Surrogate-model predictions for materials that may not exist

Calculations on BiTe2PPb4 (space group P-1) with ML-r²SCAN+rVV10 yield a bulk modulus −V(∂P/∂V) of 39 GPa.
With ML-r²SCAN+U, we obtain for PuAg3Co4O12 (space group Im-3) a bulk modulus −V(∂P/∂V) of 224 GPa.
With ML-r2SCAN, we obtain for Hf6RuSi (space group Pm-3) a bulk modulus −V(∂P/∂V) of 133 GPa.
With ML-r2SCAN, we obtain for Sr3NiGa2Al3 (space group P-62m) a bulk modulus −V(∂P/∂V) of 48 GPa.
Calculations on Zr3Ir2GaAl3 (space group P-62m) with ML-r2SCAN yield a bulk modulus −V(∂P/∂V) of 159 GPa.
Calculations on Ta4CdNi3As4O24 (space group P-1) with ML-r²SCAN+U yield a bulk modulus −V(∂P/∂V) of 148 GPa.
Calculations on Sr2(NbO4)I (space group P21/c) with ML-r2SCAN yield a bulk modulus −V(∂P/∂V) of 41 GPa.
With ML-r2SCAN, we obtain for YAgMgZn2 (space group Imm2) a bulk modulus −V(∂P/∂V) of 70 GPa.
Calculations on TaSi (space group P2_1/m) with ML-r2SCAN yield a bulk modulus −V(∂P/∂V) of 208 GPa.
Calculations on Ag2SbXeF11 (space group C2/c) with ML-r²SCAN+rVV10 yield a bulk modulus −V(∂P/∂V) of 21 GPa.
Calculations on SiGa4Zn (space group I4/mmm) with ML-r2SCAN yield a bulk modulus −V(∂P/∂V) of 65 GPa.
Calculations on Ba12Bi9As3Pt4 (space group P4/nmm) with ML-r²SCAN+rVV10 yield a bulk modulus −V(∂P/∂V) of 39 GPa.
With ML-r2SCAN, we obtain for tantalum diboride (space group I4_1/amd) a bulk modulus −V(∂P/∂V) of 326 GPa.
Calculations on Na8Nb8VCo7 (space group R-3m) with ML-r2SCAN yield a bulk modulus −V(∂P/∂V) of 41 GPa.
Calculations on Pd4GeAs (space group P4/mcc) with ML-r2SCAN yield a bulk modulus −V(∂P/∂V) of 156 GPa.
Calculations on Cu3SbTe4PbS (space group R-3m) with ML-r2SCAN yield a bulk modulus −V(∂P/∂V) of 48 GPa.
Calculations on La9P6Se2S (space group P1) with ML-r²SCAN+rVV10 yield a bulk modulus −V(∂P/∂V) of 76 GPa.
With ML-r2SCAN, we obtain for Y4RuGe8 (space group R3m) a bulk modulus −V(∂P/∂V) of 85 GPa.
With ML-r²SCAN+U, we obtain for Pt2P2O7 (space group C2/m) a bulk modulus −V(∂P/∂V) of 67 GPa.
Calculations on neptunium arsenide (space group Pm-3m) with ML-r2SCAN yield a bulk modulus −V(∂P/∂V) of 87 GPa.
With ML-r2SCAN, we obtain for ZrV2B2 (space group I4/mmm) a bulk modulus −V(∂P/∂V) of 221 GPa.
With ML-r2SCAN, we obtain for ScPtBiAl (space group F-43m) a bulk modulus −V(∂P/∂V) of 99 GPa.
Calculations on Hf2IrAu (space group P4/mmm) with ML-r2SCAN yield a bulk modulus −V(∂P/∂V) of 181 GPa.
With ML-r2SCAN, we obtain for Y5Ag4Sn (space group P4/mmm) a bulk modulus −V(∂P/∂V) of 70 GPa.
Calculations on Sr13Au2 (space group P-1) with ML-r2SCAN yield a bulk modulus −V(∂P/∂V) of 14 GPa.
With ML-r2SCAN, we obtain for Mg6AgIn2 (space group P-62m) a bulk modulus −V(∂P/∂V) of 46 GPa.
With ML-r2SCAN, we obtain for CuCdScSe3 (space group P21/m) a bulk modulus −V(∂P/∂V) of 48 GPa.
Calculations on TiTa3Mn8 (space group P3m1) with ML-r2SCAN yield a bulk modulus −V(∂P/∂V) of 112 GPa.
With ML-r2SCAN, we obtain for Cr2AuC MAX phase a bulk modulus −V(∂P/∂V) of 154 GPa.
With ML-r2SCAN, we obtain for Al2Si2O7 (space group P4_32_12) a bulk modulus −V(∂P/∂V) of 187 GPa.
Calculations on Pt3CuAl (space group Cmcm) with ML-r2SCAN yield a bulk modulus −V(∂P/∂V) of 221 GPa.
Calculations on YNiAsO (space group P4/nmm) with ML-r2SCAN yield a bulk modulus −V(∂P/∂V) of 95 GPa.